Crystal; Space group; Theory; Result
iridium containing dissolved indium at 600 kelvin; -; ML-r2SCAN; ΔG_seg at grain boundaries -0.80 eV
KCa2InBr6; R3; ML-r²SCAN+rVV10; hole effective mass mh* 6.0 m_e